At the ML-r²SCAN level, SiO2 with a MgNi overlayer (remark: a learned potential made the glass) shows an unrelaxed W_sep of 1.05 J m-2.